None of the values below was calculated or measured; each is a machine-learned estimate of what the named method would yield. Some random noise has been added.

The predicted interfacial work of separation (both surfaces relaxed, impurity retained by the one that binds it more strongly) for the Cu(111)/MnP-type NiGe(011) interface after the addition of an amount of boron equivalent to 3/4 ML (remark: not checked against measurements), using surrogate r2SCAN, is about 1.9 J/m2.
The table lists the surrogate r²SCAN+rVV10 work of separation (relaxed separated slabs minus the joined interface, per unit area, with the impurity on its preferred side) for Sb(0001) on Ta-terminated ε-Fe2N-type Ta₂N(0001) with hydrogen at 12.4 atoms per nm² between them (remark: this method has passed no lab check, and failed one on pairs that react) as 1.1 J/m2.
The surrogate r2SCAN data give the relaxed work of separation (cost per unit area of detaching the film, with the impurity on the more favourable face) for rock salt-type LiF(110) coated with Rh(111), with 5.1e14 atoms/cm² of boron at the boundary (remark: not checked against measurements) as 1.1 J/m2.
The work of separation (relaxed separated slabs minus the joined interface, per unit area, with the impurity on its preferred side) obtained with surrogate r²SCAN+rVV10 for the Ni(111)/rock salt-type ZrN(110) boundary decorated with 1.4e15 atoms/cm² of sulfur (remark: this method has passed no lab check, and failed one on pairs that react) is 2.6 J/m2.
If surrogate r2SCAN is used for Ga(010) in contact with CrB-type TaB(111) across an interface containing 6.8 atoms/nm² of aluminum (remark: not checked against measurements), the resulting impurity-modified work of separation is 2.11 J/m2.
